Estimated by a model fitted to DFT

{"formula": "wurtzite ZnO", "sg": "P63mc", "case": "Hf occupying one Zn site and Lu substituting for Zn on neighbouring sites", "xc": "surrogate HSE06", "energy gain upon Hf_Zn(+2) + Lu_Zn(+1) → Hf_Zn–Lu_Zn(+3) [eV]": -0.82}
{"formula": "bulk 2H-WS2", "case": "Mo on the W site beside substitutional Mn on the W sublattice", "xc": "ML-estimated HSE06", "remark": "shallow levels aren't counted", "transition level above valence band (0/-1) [eV]": 1.01}
{"formula": "4H-SiC", "case": "first-neighbour pair formed by Sb on the Si sublattice and the Sb-on-C substitution", "xc": "ML-estimated HSE06", "binding energy for Sb_C(+1) + Sb_Si(+1) → Sb_C–Sb_Si(+2) [eV]": -0.84}
{"formula": "HfO2", "sg": "P21/c", "case": "Au migration by the interstitial mechanism, monoclinic, charge +1", "xc": "ML-predicted r2SCAN", "long-range migration barrier [eV]": 2.14}